Estimates, from a fitted model

For each compound: ML-estimated bulk modulus [GPa]; ML-estimated ΔH_f [eV/atom]; ML-estimated Debye temperature [K]; ML-estimated thermal conductivity [W/(m K)]; ML-estimated hardness [GPa]
rhombohedral NdSbO$_{3}$ (space group R$\bar{3}$c, rhombohedral) | 72 -2.67 292 1.87 4.8
Ir$_{2}$La$_{2}$O$_{7}$ | 179 -2.30 391 3.16 10
Sb4Sn8Yb | 48.6 -0.22 186 10.1 1.9
Zn$_{4}$Sb$_{2}$O$_{9}$ | 160 -1.77 441 5.1 7.2
H$_{5}$N$_{2}$ | 11.6 -0.21 364 3.32 1.0
Cd$_{2}$AsCl$_{0.2}$Br$_{0.8}$O$_{4}$ | 67 -1.45 272 1.83 2.2
FeNiO$_{2}$ | 162 -1.37 481 10.8 5.1
Ni$_{4}$B$_{5}$ | 243 -0.25 663 31.9 18
YCoTeO | 72 -1.90 238 3.33 4.8
Nd7S8 | 79 -2.27 259 28.7 2.9
ZnGeBr$_{4}$ | 13.8 -0.85 142 0.69 0.76
MnSb$_{2}$Te | 35.5 -0.26 180 5.4 1.5
Cs0.83Y1.72Se1.8S0.2 | 46.3 -1.87 218 5.2 2.3
LiSi$_{3}$ | 68 -0.08 544 9.0 5.8
Mn3Al2 | 113 -0.25 504 14.6 6.3
Dy2PbAl2Se7 | 42.8 -1.40 209 0.57 2.5
La$_{2}$Er$_{2}$TeO$_{5}$ | 100 -3.57 287 3.04 5.7
Co$_{2}$O | 163 -0.69 363 18.6 4.6
Mn$_{3}$In$_{3}$Bi$_{5}$Sb$_{6}$O$_{30}$ | 131 -1.66 379 2.12 6.1
Li$_{3}$N$_{4}$Pr$_{3}$ | 92 -1.16 386 2.87 6.2
Nd4MnOs | 53 -0.13 166 0.99 2.2
Dy0.25La0.75 | 30.6 -0.05 146 10.5 0.48
Co$_{21}$Si$_{6}$Sb$_{2}$ | 200 -0.30 406 8.2 8
LiYS$_{6}$Pd$_{2}$ | 58 -1.00 276 2.55 3.0